# ML estimates

Calculations on amorphous Si64Al26Y10 oxynitride with 36% N with ML-r2SCAN (remark: a learned potential made the glass) yield a formation energy of -2.31 eV atom⁻¹.
Calculations on a-AlSe$_4$ with ML-r²SCAN+D3 (remark: a learned potential made the glass) yield a formation energy of -0.29 eV atom⁻¹.